non-crystalline In-Zn-Mg-O (cation ratio In:Zn:Mg = 52:37:11); ML-r²SCAN (remark: a learned potential made the glass); DC dielectric constant: 14.3
amorphous Ti56Nb38Ta6 oxide; ML-r²SCAN (remark: a learned potential made the glass); DC dielectric constant: 27.9
non-crystalline silicon-antimony-tellurium-sulfur (27 at.% Si, 14 at.% Sb, 34 at.% Te and 25 at.% S); ML-r²SCAN (remark: a learned potential made the glass); DC dielectric constant: 11.6
amorphous Si86Al14 oxynitride with 53% N; ML-r²SCAN (remark: a learned potential made the glass); DC dielectric constant: 6.92
non-crystalline germanium-antimony-selenium (25 at.% Ge, 10 at.% Sb and 65 at.% Se); ML-r²SCAN (remark: a learned potential made the glass); DC dielectric constant: 10.8
amorphous Si85Hf15 oxynitride with 50% N; ML-r²SCAN (remark: a learned potential made the glass); DC dielectric constant: 8.0
amorphous Ge37Sb27Te36; ML-r²SCAN (remark: a learned potential made the glass); DC dielectric constant: 36.1
amorphous B43Si38P19 oxide; ML-r²SCAN (remark: a learned potential made the glass); DC dielectric constant: 3.88
non-crystalline Al-Y-Hf-O (cation ratio Al:Y:Hf = 48:30:22); ML-r²SCAN (remark: a learned potential made the glass); DC dielectric constant: 14.1
non-crystalline Ti-La-Lu-O (cation ratio Ti:La:Lu = 54:36:10); ML-r²SCAN (remark: a learned potential made the glass); DC dielectric constant: 24.3
amorphous Si80Ge12Ti8 oxide; ML-r²SCAN (remark: a learned potential made the glass); DC dielectric constant: 4.32
amorphous Zn62Ti27Si6B5 oxide; ML-r²SCAN (remark: a learned potential made the glass); DC dielectric constant: 15.9
non-crystalline Ta-Hf-Si-O (cation ratio Ta:Hf:Si = 51:41:8); ML-r²SCAN (remark: a learned potential made the glass); DC dielectric constant: 16.4
amorphous Al63Ba37 oxynitride with 22% N; ML-r²SCAN (remark: a learned potential made the glass); DC dielectric constant: 12.2
amorphous Sn92Mo8 oxide; ML-r²SCAN (remark: a learned potential made the glass); DC dielectric constant: 14.9
amorphous Ge54C46 at 2.482 g/cm³; ML-r²SCAN (remark: a learned potential made the glass); DC dielectric constant: 16.9
non-crystalline Zn-Al-In-O (cation ratio Zn:Al:In = 62:23:15); ML-r²SCAN (remark: a learned potential made the glass); DC dielectric constant: 11.9
non-crystalline Al-Mg-Hf-Si-O (cation ratio Al:Mg:Hf:Si = 45:31:12:12); ML-r²SCAN (remark: a learned potential made the glass); DC dielectric constant: 9.6
non-crystalline SiC$_{0.262}$N$_{0.277}$ (density 1.937 g/cm³); ML-r²SCAN (remark: a learned potential made the glass); DC dielectric constant: 12.4
amorphous Al44Sn28Ge21In7 oxide; ML-r²SCAN (remark: a learned potential made the glass); DC dielectric constant: 10.9
amorphous In21S79; ML-r²SCAN (remark: a learned potential made the glass); DC dielectric constant: 11.1
non-crystalline Zr-Y-Al-O (cation ratio Zr:Y:Al = 55:28:17); ML-r²SCAN (remark: a learned potential made the glass); DC dielectric constant: 20.1
non-crystalline Al$_{32.5}$Bi$_{6.1}$Hf$_{5.3}$O$_{31.4}$N$_{24.7}$; ML-r²SCAN (remark: a learned potential made the glass); DC dielectric constant: 13.5
non-crystalline Si-Al-Zr-O (cation ratio Si:Al:Zr = 55:25:20); ML-r²SCAN (remark: a learned potential made the glass); DC dielectric constant: 6.85
amorphous Hf87Ti9Ga4 oxide; ML-r²SCAN (remark: a learned potential made the glass); DC dielectric constant: 19.6
amorphous Co79Al19Ge2 oxide; ML-r²SCAN (remark: a learned potential made the glass); DC dielectric constant: 12.3
amorphous Zr45Al43Y6Si6 oxide; ML-r²SCAN (remark: a learned potential made the glass); DC dielectric constant: 15.5
amorphous La64Ge20Nb16 oxide; ML-r²SCAN (remark: a learned potential made the glass); DC dielectric constant: 21.2
non-crystalline Al$_{18.9}$Hf$_{18.1}$O$_{59.8}$N$_{3.1}$; ML-r²SCAN (remark: a learned potential made the glass); DC dielectric constant: 14.2
amorphous Si46C37H17 at 2.502 g/cm³; ML-r²SCAN (remark: a learned potential made the glass); DC dielectric constant: 10.8
amorphous Ba26S22Te52; ML-r²SCAN (remark: a learned potential made the glass); DC dielectric constant: 22.3
non-crystalline Sn-W-Al-O (cation ratio Sn:W:Al = 46:32:22); ML-r²SCAN (remark: a learned potential made the glass); DC dielectric constant: 11.6